| Crystal | Method | Remark | Work of separation [J/m²] |
|---|---|---|---|
| Cmce LaOS(110) on Fm-3m TaN(100), fit 2 | ML-r²SCAN+rVV10 | this method failed a lab check | 1.3 |
| Fm-3m SnTe(100) on Pa-3 RuSe2(100) | ML-r²SCAN+rVV10 | this method failed a lab check | 0.9 |
| P4/nmm ZrSiSe(001) on I4/mmm Ba2HfS4(001) | ML-r²SCAN+rVV10 | this method failed a lab check | 0.4 |
| tetragonal SnO2(101) covered by trigonal Mg4Ta2O9(0001), fit 2 | ML-r²SCAN+rVV10 | this method failed a lab check | 1.0 |
| trigonal Se(10-10) covered by C15 ZrW2(111) | ML-r²SCAN+rVV10 | this method failed a lab check | 4.7 |
| tetragonal SrHBr(001) covered by cubic TiN(100) | ML-r²SCAN+rVV10 | this method failed a lab check | 0.3 |
| cubic CaS(100) covered by cubic CeO2(111) | ML-r²SCAN+rVV10 | this method failed a lab check | 0.7 |
| triclinic Bi4O7(010) covered by hexagonal K3P(0001) | ML-r²SCAN+rVV10 | this method failed a lab check | 1.3 |
| tetragonal Sr2ZnN2(001) covered by orthorhombic LaOS(201) | ML-r²SCAN+rVV10 | this method failed a lab check | 0.9 |
| cubic SrF2(111) covered by cubic SrN2O6(110), fit 2 | ML-r²SCAN+rVV10 | this method failed a lab check | 0.4 |
| rhombohedral RbTmS2(0001) covered by cubic CdS(110) | ML-r²SCAN+rVV10 | this method failed a lab check | 0.3 |
| trigonal Se(10-10) covered by cubic Mg2Sn(111) | ML-r²SCAN+rVV10 | this method failed a lab check | 0.8 |
| tetragonal GeO2(110) covered by tetragonal Pd4Se(110) | ML-r²SCAN+rVV10 | this method failed a lab check | 1.3 |
| P-421c Pd4S(001) on Fm-3m Li3Sb(110), fit 3 | ML-r²SCAN+rVV10 | this method failed a lab check | 2.3 |
| cubic SrS(100) covered by cubic CsHgF3(100) | ML-r²SCAN+rVV10 | this method failed a lab check | 1.6 |
| tetragonal Ba2OTe(001) covered by antiperovskite Na3OCl(110) | ML-r²SCAN+rVV10 | this method failed a lab check | 0.4 |
| P63/mmc Zr2InN(0001) on P63/mmc Tb(10-10) | ML-r²SCAN+rVV10 | this method failed a lab check | 2.9 |
| R-3m YOF(0001) on Fm-3m LaSb(100) | ML-r²SCAN+rVV10 | this method failed a lab check | 0.5 |
| C2/m As2Te3(201) on Fm-3m Pd(111) | ML-r²SCAN+rVV10 | this method failed a lab check | 2.1 |
| cubic BeS(100) covered by orthorhombic NiGe(001) | ML-r²SCAN+rVV10 | this method failed a lab check | 1.0 |
| pyrochlore Bi2Ir2O7(100) covered by cubic MgRh2O4(100) | ML-r²SCAN+rVV10 | this method failed a lab check | 2.7 |
| R-3m RbNdO2(0001) on Fm-3m NdSb(100) | ML-r²SCAN+rVV10 | this method failed a lab check | 0.2 |
| Pm-3m ScAl3(111) on P42/mnm GeO2(100) | ML-r²SCAN+rVV10 | this method failed a lab check | 2.5 |
| tetragonal Ba2PbO4(112) covered by tetragonal Sn(101) | ML-r²SCAN+rVV10 | this method failed a lab check | 1.6 |
| half-Heusler LiAlSi(100) covered by cubic Ir(111) | ML-r²SCAN+rVV10 | this method failed a lab check | 3.8 |
| hexagonal PbI2(0001) [4H polytype] covered by rhombohedral LaAlO3(0001) | ML-r²SCAN+rVV10 | this method failed a lab check | 0.3 |
| tetragonal MoSi2(110) covered by rhombohedral B13C2(0001) | ML-r²SCAN+rVV10 | this method failed a lab check | 3.9 |
| P63/mmc Zr(10-11) on Fd-3m La2Zr2O7(110) | ML-r²SCAN+rVV10 | this method failed a lab check | 1.5 |
| rhombohedral NaRhO2(10-14) covered by orthorhombic LaOS(111) | ML-r²SCAN+rVV10 | this method failed a lab check | 1.2 |
| cubic HfN(100) covered by MAX-phase Ti2AlN(0001) | ML-r²SCAN+rVV10 | this method failed a lab check | 3.1 |
| monoclinic MoO2(010) covered by rock-salt NaI(100) | ML-r²SCAN+rVV10 | this method failed a lab check | 0.4 |
| Fm-3m PbS(100) on Imma BaAg2(011) | ML-r²SCAN+rVV10 | this method failed a lab check | 0.9 |